La3NiGeS7 (space group P1), neutral Ni vacancy, Ni-rich; ML-DFT (r2SCAN); formation energy: 0.43 eV
Rh3MoSn4 (space group Pm); ML-DFT (r2SCAN); bulk modulus: 134 GPa
InAs0.1875P0.8125/Hg0.0625Zn0.9375S on InP(110); ML-HSE06 with spin–orbit coupling (remark: this method failed a lab check); electron barrier from the first layer into the second: 0.03 eV
Ho8CoGa3 (space group P63mc); ML-DFT (r2SCAN); bulk modulus: 61 GPa